Estimated by a model fitted to DFT

Compound & Case & Theory & Remark & (−1/−2) defect level above the top of the valence band [eV] \\
\hline
monoclinic HfO2 & complex of vanadium in an interstitial position and Hf-site Sn & estimated HSE06 hybrid DFT & shallow levels aren't counted & 4.71 \\
low quartz (O2Si) & Zn_Si-Ge_Si pair & ML-estimated HSE06 hybrid DFT & shallow levels aren't counted & 2.82 \\